Estimated by a model fitted to DFT

Compound, Functional, Remark, Work of separation [J/m^2]
film of HoMg(100) on LaS(100), ML-r2SCAN+rVV10, -, 1.26
film of YB₆(111) on trigonal GeO₂(101̄0), ML-r2SCAN+rVV10, this method failed a lab check: work of separation, 2.51
Al(111) on TaSi2(0001) (C40 structure), ML-r2SCAN+rVV10, "this method has passed no lab check, and failed one on pairs that react", 2.94
film of CaTe(100) on Ca₂AsI(101̄4), ML-r2SCAN+rVV10, -, 0.92
film of TiW(100) [bcc (100)] on ScNiSb(100), ML-r2SCAN+rVV10, this method failed a lab check: work of separation, 3
film of Hf₅Ge₃(0001) on CoAl(111), ML-r2SCAN+rVV10, -, 4.57
film of K₂Te(110) on MgV₂O₆(001), ML-r2SCAN+rVV10, -, 0.51
film of Rh₂P(110) on NaMgF₃(010), ML-r2SCAN+rVV10, this method failed a lab check: work of separation, 0.5
Im-3m Ta(100) on I41md NbP(101), ML-r2SCAN+rVV10, -, 4.6
film of Be(0001) on WSe₂(0001), ML-r2SCAN+rVV10, this method failed a lab check: work of separation, 0.37
Ba(110) in contact with B-terminated ReB₂(0001), ML-r2SCAN+rVV10, "this method has passed no lab check, and failed one on pairs that react", 2.35
film of Ti₃Al(0001) on PdCoO₂(0001), ML-r2SCAN+rVV10, -, 6.59
film of TiSb₂(112) on Sc₃InN(111), ML-r2SCAN+rVV10, -, 2.48
Pm-3m PrMg(100) on P-3m1 CaMg2Bi2(0001), ML-r2SCAN+rVV10, this method failed a lab check: work of separation, 1.32
film of V₃Sn(111) on Li(100), ML-r2SCAN+rVV10, -, 1.89
film of ZrC(100) on ScRh₃(111), ML-r2SCAN+rVV10, -, 2.95